Estimates, from a fitted model

For each compound: ML-estimated a-axis lattice constant [Å]; ML-estimated Debye temperature [kelvin]
BaNaAs (P-62m): 8.29 228
Ni44Co32Al18Te6 (Pm-3m, no. 221): 4.989 389
InCr4TlSe8 (F-43m, no. 216): 10.37 223
Co4Al8Y (I4/mmm, no. 139): 8.97 554
Al2K4P11O20F (I4/mmm, no. 139): 10.46 364
Ba5Eu8Co4O21 (I4/m): 7.63 328
Ba0.92K0.08O2 (I4/mmm): 4.102 308
CoGa4Gd2Ge2 (I4/mmm, no. 139): 4.133 294
SrZn2Sn2 (I4/mmm): 4.567 223
YGa1.88Al0.12 (P6/mmm, no. 191): 4.361 337
Sm6FeSb2 (P-62m): 8.35 210
Co2FeSn0.2Sb0.8 (Fm-3m, no. 225): 6.110 351
La3Na3Se2O12 (Ia-3d, no. 230): 9.02 417
Ni4LuB (F-43m, no. 216): 5.797 400
Cs2OsCl6 (Fm-3m): 10.47 125
AgAu4Zr (F-43m, no. 216): 7.24 201
Cu6Ga21Ni13 (Im-3, no. 204): 6.99 365
RuZr6Sb2 (P-62m, no. 189): 7.66 299
GdS2 (P4/nmm): 4.385 308
Ti2Nb2.58Si1.42 (P63/mmc): 6.39 445
BaY0.97In0.03FeCuO4.95 (P4mm, no. 99): 3.867 404
GdCoAl4Ge2 (R-3m): 4.104 406
Ta0.84W0.16 (Im-3m, no. 229): 4.163 273
Pr3Sn13Pd4 (Pm-3n): 8.11 217
Au0.28Fe0.72 (Fm-3m, no. 225): 4.909 264
YSiC (P6_3mc, no. 186): 3.623 484
SmCGa2 (Fm-3m, no. 225): 4.217 343
Ga2ZrEr2Ba5O13 (P6_3/mmc, no. 194): 7.62 368
BaPd2P4 (I4/mmm, no. 139): 7.57 272
K0.08Rb0.72Ni1.6OS (I4/m, no. 87): 5.361 245
B0.003Ga0.997P (F-43m, no. 216): 5.438 444
GaCoScSe4 (I-42m, no. 121): 6.95 234